Approximate values from a learned model for real and hypothetical materials:

* CsRbSr$_{2}$Sb$_{2}$ (P-1, triclinic): ML-r2SCAN+rVV10 conduction-band effective mass along c 0.30 m0
* Ge/Pd$_{0.96875}$Sn$_{0.03125}$ heterojunction (substrate: Si(001)): ML-HSE06+SOC estimated bandgap of Pd$_{0.96875}$Sn$_{0.03125}$ 0.74 eV